Machine-learning estimates, not calculations

| crystal | space group | case | functional | migration barrier [eV] |
|---|---|---|---|---|
| Ge | Fd-3m | K migration by the interstitial mechanism, diamond-cubic, charge +1 | ML-estimated hybrid DFT (HSE06) | 1.33 |
| HfO2 | Pca21, #29 | migration of the Cr interstitial, polar orthorhombic, q = +1 | estimated DFT (r2SCAN) | 2.58 |
| AlN | P63mc, #186 | migration of the C_Al–V_Al pair, wurtzite, q = -2 | estimated DFT (r2SCAN) | 3.28 |
| ZrN | Fm-3m | Bi migration by the vacancy mechanism, rock-salt, on Zr's site, paired with a vacancy of Zr | ML-DFT (r2SCAN) | 4.08 |
| SnO2 | P42/mnm, #136 | migration of the Y_Sn–V_Sn pair, rutile, q = -5 | ML-estimated DFT (r2SCAN) | 2.74 |
| CoSi2 | Fm-3m | Hf migration by the vacancy mechanism, fluorite-type, on Si's site, paired with a vacancy of Si | surrogate DFT (r2SCAN) | 2.23 |
| GaSb | F-43m, #216 | migration of the Br interstitial, zinc-blende, q = +1 | ML-DFT (r2SCAN) | 1.09 |
| Pt | Fm-3m, #225 | migration of the Lu_Pt–V_Pt pair, fcc | ML-predicted DFT (r2SCAN) | 1.59 |
| ZnSe | F-43m | Zr migration by the interstitial mechanism, zinc-blende, charge +4 | ML-estimated hybrid DFT (HSE06) | 1.8 |
| GaN | P63mc, #186 | migration of the Zr interstitial, wurtzite, q = +4 | surrogate DFT (r2SCAN) | 1.7 |
| In2O3 | Ia-3, #206 | migration of the Fe interstitial, bixbyite, q = +1 | ML-estimated DFT (r2SCAN) | 0.56 |
| YF3 | Pnma | Pd migration by the interstitial mechanism, orthorhombic, charge +1 | surrogate DFT (r2SCAN) | 1.32 |